ML estimates for materials that may not exist (not calculations).

- Ca3AgMg3 [Imm2]: ML-DFT (r2SCAN) intrinsic resistivity at 300 K 18.2 μΩ-cm
- hexagonal CoNi3 [P-6m2]: ML-DFT (r2SCAN) intrinsic resistivity at 300 K 3.30 μΩ-cm
- cubic ordered W0.5Mo0.5Re [Fm-3m]: ML-DFT (r2SCAN) intrinsic resistivity at 300 K 19.3 μΩ-cm
- PrBiSe2 [R-3m]: ML-DFT (PBEsol) intrinsic resistivity at 300 K 49 μΩ-cm
- tetragonal Sc4ZrN5 [I4/mmm]: ML-DFT (r2SCAN) intrinsic resistivity at 300 K 17.8 μΩ-cm
- hexagonal SeNi3S6 [P63/mcm]: ML-DFT (r2SCAN) intrinsic resistivity at 300 K 64 μΩ-cm
- Hf4SnC3 [P63/mmc]: ML-DFT (r2SCAN) intrinsic resistivity at 300 K 17.6 μΩ-cm
- tetragonal NiRu3 [P4/mmm]: ML-DFT (PBEsol) intrinsic resistivity at 300 K 11.7 μΩ-cm
- monoclinic Ga7B3 [P21/m]: ML-DFT (r2SCAN) intrinsic resistivity at 300 K 30.2 μΩ-cm
- tetragonal Sc3Al4Bi2N9 [P4/mmm]: ML-DFT (r2SCAN) intrinsic resistivity at 300 K 31.9 μΩ-cm
- orthorhombic Ti2VSi4 [Cmcm]: ML-DFT (r2SCAN) intrinsic resistivity at 300 K 38.1 μΩ-cm
- CuFeCrSe4 [P4122]: ML-PBEsol+SOC intrinsic resistivity at 300 K 114 μΩ-cm